Note: every value here is a machine-learned estimate of the named method's result; none was calculated or measured. Some random noise has been added.

What does ML-HSE06 give for the binding energy (positive if they attract) (between neutral defects) of Sb on O's site next to interstitial F in HfSiO4 (I41/amd)? 2.33 eV.
In this work, the separation energy per unit area (after relaxation, impurity kept on the side that minimizes the energy) for the tungsten(110)/lanthanum aluminate (11-20) interface with 2/3 ML of B (remark: not checked against measurements) at the ML-r²SCAN level is 1.7 J m⁻².
With the ML-r²SCAN functional, the interfacial segregation energy (energy at the preferred interface site, taking the semiconductor interior as zero) for the Zn-on-Si substitution at the interface of Mg₀.₈Al₀.₂O₁.₁ on silicon(001) (remark: an idealized interface; a learned potential made the glass) works out to about 0.0 eV.
The value we adopt for the ML-r²SCAN dopant segregation energy (best interface site relative to the semiconductor interior, negative if the interface is preferred) of Si occupying one Ge site placed at the lanthanum monosilicide-on-germanium(110) interface (remark: an idealized interface) is about 0.1 eV.
The dopant segregation energy (positive if the dopant prefers the semiconductor interior to every interface site) that ML-r²SCAN assigns to molybdenum on SiGe(110) with interstitial Cr at the interface (remark: an idealized interface) is -2.5 eV.
Based on ML-r²SCAN, the segregation energy per dopant atom for the Mn_i defect at an interface site in the Si₀.₆Ca₀.₄O₁.₁₆N₀.₂₉/SiGe(001) stack (remark: an idealized interface; a learned potential made the glass) is estimated at 0.3 eV.
The binding energy (positive if they attract) (between neutral defects) obtained with ML-HSE06 for Zr on Ge's site next to interstitial Cu in diamond-cubic Ge (Fd-3m) is 2.74 eV.
In the case of the palladium(001)/B-terminated dimolybdenum boride (001) boundary decorated with 0.56 ML of B (remark: not checked against measurements), the relaxed work of adhesion from ML-r²SCAN is 2.6 J m⁻².
With exchange and correlation described by ML-r²SCAN, the best-site segregation energy for one Mo atom in an interstitial position at the plane of contact between palladium and SiGe(110) (remark: an idealized interface) is -2.2 eV.
With exchange and correlation described by ML-r²SCAN, the dopant segregation energy (positive if the dopant prefers the semiconductor interior to every interface site) for Ge on a host lattice site at the VCoSi/silicon(111) interface (remark: an idealized interface) is 0.2 eV.
Going by ML-r²SCAN, the energy of segregation (dopant at the optimal interface site minus dopant in the semiconductor) for an interface between rhenium (hcp) and germanium(001) containing the Pd interstitial (remark: an idealized interface) should be about -1.7 eV.
For the association energy for neutral defects (positive means attraction) of the Ag_In-Cr_i complex in cubic In2O3, ML-HSE06 yields 4.6 eV.
Entry for silver(001) on V-terminated SrVO₃(001) with O impurities at 8.2e14 cm⁻² where the two meet (remark: this method has passed no lab check, and failed one on pairs that react): ML-r2SCAN+rVV10 separation energy per unit area (after relaxation, impurity kept on the side that minimizes the energy) = about 1.80 J m⁻².
For the E<sub>bind</sub> for neutral defects (energy cost of separating the pair) of Ag at an interstitial site adjacent to a Sb-on-F substitution in CaF<sub>2</sub> (Fm-3m), ML-HSE06 yields 4.4 eV.
